Output of a DFT surrogate.

Calculations on barium magnesium phosphide (BaMg2P2) (Fddd) with ML-r2SCAN+rVV10 shifted to the HSE06 gap yield a long-wavelength index of refraction of 2.70.
Calculations on SrTeS3 (Pnma) with ML-r2SCAN+rVV10 shifted to the HSE06 gap yield a long-wavelength index of refraction of 2.59.
With ML-r2SCAN shifted to the HSE06 gap, we obtain for Rb3In3RhO8 (R-3m) a long-wavelength index of refraction of 1.98.
With ML-r2SCAN+U shifted to the HSE06 gap, we obtain for hafnium zirconium rhenium oxide (HfZrRe2O8) (P3_1) a long-wavelength index of refraction of 2.54.
With ML-r2SCAN shifted to the HSE06 gap, we obtain for barium magnesium tin oxide (BaMg2Sn2O7) (I4/mmm) a long-wavelength index of refraction of 1.89.
Calculations on Ce2OSe3 (C2/m) with ML-r2SCAN shifted to the HSE06 gap yield a long-wavelength index of refraction of 3.52.
With ML-r2SCAN shifted to the HSE06 gap, we obtain for strontium orthostannate (Sr2SnO4) (Cmce) a long-wavelength index of refraction of 1.87.
With ML-r2SCAN shifted to the HSE06 gap + spin-orbit coupling, we obtain for La3NaSCl8 (P-1) a long-wavelength index of refraction of 1.91.
With ML-r2SCAN shifted to the HSE06 gap, we obtain for ScEu3O6 (P-1) a long-wavelength index of refraction of 2.01.
Calculations on barium radium palladium oxide (Ba2Ra3Pd5O15) (R3m) with ML-r2SCAN shifted to the HSE06 gap yield a long-wavelength index of refraction of 2.35.
With ML-r2SCAN shifted to the HSE06 gap + spin-orbit coupling, we obtain for rubidium actinium lutetium sulfide (Rb3AcLu2S6) (C2/m) a long-wavelength index of refraction of 2.14.
With ML-r2SCAN shifted to the HSE06 gap, we obtain for Al2CaSb2O7 (R32) a long-wavelength index of refraction of 1.85.
Calculations on Li4RhO4F6 (P-1) with ML-r2SCAN+rVV10 shifted to the HSE06 gap yield a long-wavelength index of refraction of 1.86.
With ML-r2SCAN+U shifted to the HSE06 gap, we obtain for rubidium vanadium fluoride (RbVF4) (P2/c) a long-wavelength index of refraction of 1.503.
With ML-r2SCAN shifted to the HSE06 gap, we obtain for Na2ScWO4(PO4) (Ibca) a long-wavelength index of refraction of 1.72.
With ML-r2SCAN+rVV10 shifted to the HSE06 gap, we obtain for C32H28CaO14PbTe4 (C2/m) a long-wavelength index of refraction of 1.92.